{"compound": "In0.375Ga0.625As0.375Sb0.625/AlSb0.3125As0.6875 heterostructure on a (001) In0.6875Ga0.3125As substrate", "method": "ML-HSE06 + spin-orbit coupling", "remark": "this method failed a lab check", "barrier height for holes going from In0.375Ga0.625As0.375Sb0.625 to AlAs0.6875Sb0.3125 [eV]": 0.7}
{"compound": "Ga0.9375In0.0625N/In0.0625Al0.75Ga0.1875N heterostructure on a (0001) In0.125Al0.875N substrate", "method": "ML-HSE06 + spin-orbit coupling", "remark": "this method failed a lab check", "barrier height for holes going from In0.0625Ga0.9375N to In0.0625Al0.75Ga0.1875N [eV]": 0.6}
{"compound": "Ga0.875In0.125P/GaP heterostructure on a (001) Al0.3125Ga0.6875As substrate", "method": "ML-HSE06 + spin-orbit coupling", "remark": "this method failed a lab check", "barrier height for holes going from In0.125Ga0.875P to GaP [eV]": 0.0}
{"compound": "In0.1875Al0.125Ga0.6875As/In0.625Ga0.375P on GaAs(001)", "method": "ML-HSE06 + spin-orbit coupling", "remark": "this method failed a lab check", "barrier height for holes going from In0.1875Al0.125Ga0.6875As to In0.625Ga0.375P [eV]": 0.4}
{"compound": "In0.5Ga0.5As0.8125P0.1875/AlSb0.125As0.875 heterostructure on a (001) InP substrate", "method": "ML-HSE06 + spin-orbit coupling", "remark": "this method failed a lab check", "barrier height for holes going from In0.5Ga0.5As0.8125P0.1875 to AlAs0.875Sb0.125 [eV]": 0.2}
{"compound": "In0.1875Al0.5625Ga0.25Sb/In0.4375Al0.5625As0.5625Sb0.4375 heterostructure on a (001) InAs substrate", "method": "ML-HSE06 + spin-orbit coupling", "remark": "this method failed a lab check", "barrier height for holes going from In0.1875Al0.5625Ga0.25Sb to In0.4375Al0.5625As0.5625Sb0.4375 [eV]": 0.4}
{"compound": "In0.875Ga0.125As/In0.0625Al0.9375As on GaSb(110)", "method": "ML-HSE06 + spin-orbit coupling", "remark": "this method failed a lab check", "barrier height for holes going from In0.875Ga0.125As to In0.0625Al0.9375As [eV]": 0.2}
{"compound": "AlSb0.1875P0.8125/In0.0625Al0.5625Ga0.375As0.4375Sb0.5625 heterostructure on a (001) InP substrate", "method": "ML-HSE06 + spin-orbit coupling", "remark": "this method failed a lab check", "barrier height for holes going from AlP0.8125Sb0.1875 to In0.0625Al0.5625Ga0.375As0.4375Sb0.5625 [eV]": -0.5}
{"compound": "Ga0.6875In0.3125As/GaP heterostructure on a (001) AlAs0.875Sb0.125 substrate", "method": "ML-HSE06 + spin-orbit coupling", "remark": "this method failed a lab check", "barrier height for holes going from In0.3125Ga0.6875As to GaP [eV]": 0.2}
{"compound": "In0.0625Al0.6875Ga0.25N/Al0.375Ga0.625N on Al0.5625Ga0.4375N(10−10)", "method": "ML-HSE06 + spin-orbit coupling", "remark": "this method failed a lab check", "barrier height for holes going from In0.0625Al0.6875Ga0.25N to Al0.375Ga0.625N [eV]": -0.2}
{"compound": "GaSb0.9375As0.0625/Al0.3125In0.6875As heterostructure on a (001) InP substrate", "method": "ML-HSE06 + spin-orbit coupling", "remark": "this method failed a lab check", "barrier height for holes going from GaAs0.0625Sb0.9375 to In0.6875Al0.3125As [eV]": 0.9}
{"compound": "In0.625Al0.1875Ga0.1875As/In0.1875Al0.75Ga0.0625As0.5Sb0.5 on InP(001)", "method": "ML-HSE06 + spin-orbit coupling", "remark": "this method failed a lab check", "barrier height for holes going from In0.625Al0.1875Ga0.1875As to In0.1875Al0.75Ga0.0625As0.5Sb0.5 [eV]": -0.2}
{"compound": "Ga0.3125Al0.6875As/Al0.25Ga0.75As0.25Sb0.75 heterostructure on a (001) GaSb substrate", "method": "ML-HSE06 + spin-orbit coupling", "remark": "this method failed a lab check", "barrier height for holes going from Al0.6875Ga0.3125As to Al0.25Ga0.75As0.25Sb0.75 [eV]": -0.5}
{"compound": "In0.375Al0.25Ga0.375As/Al0.625Ga0.375As0.6875Sb0.3125 on InP(001)", "method": "ML-HSE06 + spin-orbit coupling", "remark": "this method failed a lab check", "barrier height for holes going from In0.375Al0.25Ga0.375As to Al0.625Ga0.375As0.6875Sb0.3125 [eV]": -0.1}
{"compound": "Cd0.6875Zn0.3125Te/AlSb0.1875As0.8125 heterostructure on a (001) InAs0.3125P0.6875 substrate", "method": "ML-HSE06 + spin-orbit coupling", "remark": "this method failed a lab check", "barrier height for holes going from Zn0.3125Cd0.6875Te to AlAs0.8125Sb0.1875 [eV]": 0.3}
{"compound": "MgS/GaSb0.75As0.25 heterostructure on a (001) InP substrate", "method": "ML-HSE06 + spin-orbit coupling", "remark": "this method failed a lab check", "barrier height for holes going from MgS to GaAs0.25Sb0.75 [eV]": -2.5}
{"compound": "GaP0.0625As0.9375/Al0.4375Ga0.5625As0.4375P0.5625 heterostructure on a (001) In0.1875Ga0.8125P substrate", "method": "ML-HSE06 + spin-orbit coupling", "remark": "this method failed a lab check", "barrier height for holes going from GaAs0.9375P0.0625 to Al0.4375Ga0.5625As0.4375P0.5625 [eV]": 0.6}
{"compound": "Zn0.5625Cd0.4375Se/MgS on InP(001)", "method": "ML-HSE06 + spin-orbit coupling", "remark": "this method failed a lab check", "barrier height for holes going from Zn0.5625Cd0.4375Se to MgS [eV]": 1.4}
{"compound": "In0.9375Ga0.0625As/GaAs0.1875Sb0.8125 on GaSb(001)", "method": "ML-HSE06 + spin-orbit coupling", "remark": "this method failed a lab check", "barrier height for holes going from In0.9375Ga0.0625As to GaAs0.1875Sb0.8125 [eV]": -0.5}
{"compound": "Ga0.0625Al0.9375Sb/GaSb0.25As0.75 heterostructure on a (001) InAs substrate", "method": "ML-HSE06 + spin-orbit coupling", "remark": "this method failed a lab check", "barrier height for holes going from Al0.9375Ga0.0625Sb to GaAs0.75Sb0.25 [eV]": -0.2}
{"compound": "InSb0.1875As0.8125/Al0.75In0.25Sb heterostructure on a (001) Al0.375Ga0.625Sb substrate", "method": "ML-HSE06 + spin-orbit coupling", "remark": "this method failed a lab check", "barrier height for holes going from InAs0.8125Sb0.1875 to In0.25Al0.75Sb [eV]": -0.2}
{"compound": "CdSe/Hg0.375Zn0.625S0.5625Se0.4375 heterostructure on a (001) ZnTe substrate", "method": "ML-HSE06 + spin-orbit coupling", "remark": "this method failed a lab check", "barrier height for holes going from CdSe to Hg0.375Zn0.625S0.5625Se0.4375 [eV]": -0.2}
{"compound": "Al0.875Ga0.125Sb/GaP on GaSb(001)", "method": "ML-HSE06 + spin-orbit coupling", "remark": "this method failed a lab check", "barrier height for holes going from Al0.875Ga0.125Sb to GaP [eV]": 0.1}
{"compound": "In0.3125Ga0.6875As0.75Sb0.25/In0.1875Ga0.8125As0.125Sb0.875 heterostructure on a (001) InP substrate", "method": "ML-HSE06 + spin-orbit coupling", "remark": "this method failed a lab check", "barrier height for holes going from In0.3125Ga0.6875As0.75Sb0.25 to In0.1875Ga0.8125As0.125Sb0.875 [eV]": -0.5}
{"compound": "In0.5625Al0.3125Ga0.125As/In0.125Al0.6875Ga0.1875As0.4375Sb0.5625 heterostructure on a (110) Ge0.875Sn0.125 substrate", "method": "ML-HSE06 + spin-orbit coupling", "remark": "this method failed a lab check", "barrier height for holes going from In0.5625Al0.3125Ga0.125As to In0.125Al0.6875Ga0.1875As0.4375Sb0.5625 [eV]": -0.4}
{"compound": "InP/GaSb0.5P0.5 heterostructure on a (001) GaAs substrate", "method": "ML-HSE06 + spin-orbit coupling", "remark": "this method failed a lab check", "barrier height for holes going from InP to GaP0.5Sb0.5 [eV]": -0.7}
{"compound": "Ge/Si0.71875Ge0.21875Sn0.0625 heterostructure on a (110) In0.3125Al0.25Ga0.4375As substrate", "method": "ML-HSE06 + spin-orbit coupling", "remark": "this method failed a lab check", "barrier height for holes going from Ge to Si0.71875Ge0.21875Sn0.0625 [eV]": 0.4}
{"compound": "Ga0.6875In0.3125As/In0.0625Al0.625Ga0.3125As heterostructure on a (001) GaP substrate", "method": "ML-HSE06 + spin-orbit coupling", "remark": "this method failed a lab check", "barrier height for holes going from In0.3125Ga0.6875As to In0.0625Al0.625Ga0.3125As [eV]": 0.5}
{"compound": "Al0.875Ga0.125As0.0625P0.9375/GaAs0.1875P0.8125 on GaAs(001)", "method": "ML-HSE06 + spin-orbit coupling", "remark": "this method failed a lab check", "barrier height for holes going from Al0.875Ga0.125As0.0625P0.9375 to GaAs0.1875P0.8125 [eV]": -0.6}
{"compound": "GaAs/Si0.6875Ge0.28125Sn0.03125 heterostructure on a (001) GaSb substrate", "method": "ML-HSE06 + spin-orbit coupling", "remark": "this method failed a lab check", "barrier height for holes going from GaAs to Si0.6875Ge0.28125Sn0.03125 [eV]": -0.1}
{"compound": "In0.125Al0.375Ga0.5N/In0.25Al0.75N on GaN(0001)", "method": "ML-HSE06 + spin-orbit coupling", "remark": "this method failed a lab check", "barrier height for holes going from In0.125Al0.375Ga0.5N to In0.25Al0.75N [eV]": 0.0}
{"compound": "In0.1875Ga0.8125As0.6875P0.3125/Ga0.75In0.25P heterostructure on a (001) GaAs substrate", "method": "ML-HSE06 + spin-orbit coupling", "remark": "this method failed a lab check", "barrier height for holes going from In0.1875Ga0.8125As0.6875P0.3125 to In0.25Ga0.75P [eV]": 0.3}